Formula; Space group; Theory; Shear modulus [GPa]
AuZrPt; Pnma, orthorhombic; ML-r²SCAN; 55